These calculated values have been blurred a little, so none is exact

Compound, Symmetry, Case, Theory, Reaction energy gain for Al_Hf(-1) + v_O(+1) → Al_Hf–v_O(0) [eV]
monoclinic HfO2, P21/c, single O vacancy paired with one Al atom in place of a host Hf atom at nearest-neighbour distance, approximate HSE06, 1.02